According to ML-r2SCAN+rVV10 with HSE06 band edges, V(110) on YF3(001) (β-YF3 structure) has an electron injection barrier of 3.39 eV.

According to ML-r2SCAN+rVV10 with HSE06 band edges, Ni(111) deposited on LiCl(001) has an electron injection barrier of 3.82 eV.

At the ML-r2SCAN+rVV10 with HSE06 band edges level, Ni(001) deposited on SnO2-terminated BaSnO3(001) shows an electron injection barrier of 0.00 eV.

At the ML-r2SCAN+rVV10 with HSE06 band edges level, Mo(110) deposited on Hf-terminated SrHfO3(101) shows an electron injection barrier of 2.08 eV.